Estimated by a model fitted to DFT

crystal  symmetry  case  theory  result
CaF2  Fm-3m  K on the Ca site next to a C_i interstitial  ML-HSE06  binding energy (positive if they attract) (K_Ca(-1) + C_i(+2) → K_Ca–C_i(+1)) 1.44 eV
β-Ga2O3  C2/m  Al substituting for Ga and an interstitial F atom side by side  estimated HSE06  energy released by the reaction Al_Ga(0) + F_i(+1) → Al_Ga–F_i(+1) 0.13 eV
wurtzite ZnO  -  Zr on Zn's site next to interstitial Zn  estimated HSE06  energy lowering upon pairing, Zr_Zn(+2) + Zn_i(+2) → Zr_Zn–Zn_i(+4) -1.74 eV
HfZrO4  Pc  complex of germanium substituting for zirconium and magnesium substituting for hafnium, an ordered alloy  ML-estimated HSE06  complex binding energy with E_F at the conduction band's bottom -0.28 eV
sinoite (Si2N2O)  -  substitutional Nb on the Si site in the first coordination shell of C at a site normally held by O  estimated HSE06  complex binding energy, C_O(0) + Nb_Si(+1) → C_O–Nb_Si(+1) 0.31 eV
HfSiO4  I41/amd  Y at a site normally held by Si in the first coordination shell of the Na_Hf substitutional defect  ML-estimated HSE06  charge-conserving binding energy for Na_Hf(-3) + Y_Si(-1) → Na_Hf–Y_Si(-4) -0.88 eV
monoclinic ZrO2  -  Ge on Zr's site next to interstitial Na  estimated HSE06  complex binding energy, Ge_Zr(0) + Na_i(+1) → Ge_Zr–Na_i(+1) 0.53 eV
diamond cubic Si  Fd-3m  F_Si-Cu_i pair  ML-estimated HSE06  energy lowering upon pairing, F_Si(0) + Cu_i(+1) → F_Si–Cu_i(+1) 1.14 eV
bixbyite Y2O3  -  nearest-neighbor pair of a Sr_Y substitution and Sb substituting for Y  ML-HSE06  binding energy of the neutral pair 2.55 eV
rutile GeO2  P42/mnm  complex of an interstitial F atom and Cl at a site normally held by O at nearest-neighbour separation  estimated HSE06  reaction energy gain for Cl_O(+1) + F_i(-1) → Cl_O–F_i(0) 0.8 eV
polar orthorhombic HfO2  -  Li on Hf's site next to a vacancy of O  estimated HSE06  complex binding energy, Li_Hf(-3) + v_O(+2) → Li_Hf–v_O(-1) 2.41 eV
α-Al2O3  -  first-neighbour pair formed by one Ti atom in place of a host Al atom and the Be interstitial  estimated HSE06  complex binding energy with E_F at mid-gap 0.14 eV
diamond  -  nearest-neighbour configuration of interstitial C and the Cl_i defect  ML-estimated HSE06  complex binding energy for total charge -1 4.84 eV
zinc-blende GaSb  -  Li_Ga-Zn_Ga pair  estimated HSE06  binding energy (Fermi level at mid-gap) -0.5 eV
β-Si3N4  -  single Fe atom replacing Si as a nearest neighbour of one Zr atom in place of a host Si atom  ML-estimated HSE06  pair binding energy (Fe_Si(0) + Zr_Si(0) → Fe_Si–Zr_Si(0)) 0.33 eV
cubic In2O3  -  extra, interstitial C atom beside Al substituting for In  ML-HSE06  binding energy of the complex formed via Al_In(0) + C_i(0) → Al_In–C_i(0) 0.72 eV